1. amorphous Sc64Bi36 oxide: ML-r²SCAN+rVV10 (remark: a learned potential made the glass) formation energy -2.86 eV per atom